Surrogate-model predictions

At the ML-predicted r²SCAN+rVV10 level, Sr3GeO(001) grown on Sr2SnS4(010) shows an interface separation energy of 1.44 J/m².
At the ML-predicted r²SCAN+rVV10 level, P63/mmc MnSb(10-10) on F-43m BN(110) (remark: this method failed a lab check: work of separation) shows an interface separation energy of 0.38 J/m².
According to ML-predicted r²SCAN+rVV10, hexagonal Si3N4(0001) grown on Sm2O2S(0001) has an interface separation energy of 3.2 J/m².
At the ML-predicted r²SCAN+rVV10 level, Th(100) grown on WC(10-10) shows an interface separation energy of 3.95 J/m².
According to ML-predicted r²SCAN+rVV10, ZrB2(11-20) grown on ScSb(100) has an interface separation energy of 2.06 J/m².
At the ML-predicted r²SCAN+rVV10 level, ZnSnSb2(110) grown on PbSe(100) shows an interface separation energy of 0.56 J/m².
According to ML-predicted r²SCAN+rVV10, Pm-3m CuAu3(100) on Cmcm YGe(001) has an interface separation energy of 2.64 J/m².
According to ML-predicted r²SCAN+rVV10, Sr2B2O5(100) grown on AlP(110) has an interface separation energy of 0.83 J/m².
According to ML-predicted r²SCAN+rVV10, WN(10-12) grown on TaO2(100) has an interface separation energy of 2.24 J/m².
According to ML-predicted r²SCAN+rVV10, Fm-3m HgPo(100) on I-42d CuInTe2(001) (remark: this method failed a lab check: work of separation) has an interface separation energy of 0.83 J/m².
At the ML-predicted r²SCAN+rVV10 level, TiTc(110) grown on Sb2Te(0001) shows an interface separation energy of 1.79 J/m².
At the ML-predicted r²SCAN+rVV10 level, SnWO4(010) grown on ZnPdF6(01-12) shows an interface separation energy of 1.97 J/m².
According to ML-predicted r²SCAN+rVV10, TiO2(112) (I4_1/amd) grown on K2Se3(010) has an interface separation energy of 0.51 J/m².
At the ML-predicted r²SCAN+rVV10 level, C2/m Nb2Se(001) on P63/mmc AuSn(10-10) shows an interface separation energy of 0.99 J/m².
At the ML-predicted r²SCAN+rVV10 level, hexagonal BN(0001) grown on TlF(100) shows an interface separation energy of 0.3 J/m².
According to ML-predicted r²SCAN+rVV10, TbZn(110) grown on Zr2Ni(101) has an interface separation energy of 2.72 J/m².
At the ML-predicted r²SCAN+rVV10 level, P-4m2 AlGaAs2(100) [zincblende (110)] on Pmn21 Ag3PS4(100) shows an interface separation energy of 0.56 J/m².
At the ML-predicted r²SCAN+rVV10 level, Pt(111) grown on GaGeTe(0001) (remark: this method failed a lab check: work of separation) shows an interface separation energy of 1.06 J/m².
According to ML-predicted r²SCAN+rVV10, AgGaTe2(110) grown on YNiSb(110) has an interface separation energy of 1.65 J/m².
According to ML-predicted r²SCAN+rVV10, Ar(111) grown on Ca3BN3(110) has an interface separation energy of 0.14 J/m².
At the ML-predicted r²SCAN+rVV10 level, Th(100) grown on SrCO3(101) (remark: this method failed a lab check: work of separation) shows an interface separation energy of 0.81 J/m².
According to ML-predicted r²SCAN+rVV10, the BeAl2O4(100) (olivine structure)/Sn(100) interface (remark: this method failed a lab check: a work of adhesion's change between two substrates) has a work of interfacial separation per unit area of 0.94 J/m².
According to ML-predicted r²SCAN+rVV10, P-3m1 Ta2C(0001) on P63mc CdBr2(0001) (remark: this method failed a lab check: work of separation) has an interface separation energy of 0.64 J/m².
At the ML-predicted r²SCAN+rVV10 level, La2O2Se(0001) grown on MgAl2Se4(0001) shows an interface separation energy of 0.42 J/m².
According to ML-predicted r²SCAN+rVV10, CuPd(110) on Al2SiO5(001) (andalusite structure) (remark: this method failed a lab check: a work of adhesion's change between two substrates) has a work of interfacial separation per unit area of 0.91 J/m².
According to ML-predicted r²SCAN+rVV10, P63/mmc Be(0001) on Pnma PtGe(001) has an interface separation energy of 2.17 J/m².
At the ML-predicted r²SCAN+rVV10 level, Nb3B4(001) grown on TbMg(110) shows an interface separation energy of 2.94 J/m².
At the ML-predicted r²SCAN+rVV10 level, Pd(111) grown on Hf5Al3N(0001) shows an interface separation energy of 4.79 J/m².
According to ML-predicted r²SCAN+rVV10, Sn(100) on TaN-ended Ta2N(10−11) (ε-Fe2N structure) (remark: this method has passed no lab check, and failed one on pairs that react) has a work of interfacial separation per unit area of 1.89 J/m².
At the ML-predicted r²SCAN+rVV10 level, PdCu3(110) grown on Co2FeAl(100) shows an interface separation energy of 3.3 J/m².
At the ML-predicted r²SCAN+rVV10 level, P63/mmc Sr(10-10) on P213 RhSi(110) shows an interface separation energy of 2.22 J/m².
At the ML-predicted r²SCAN+rVV10 level, tetragonal ZrO2(100) grown on Na3AgO2(001) shows an interface separation energy of 1.13 J/m².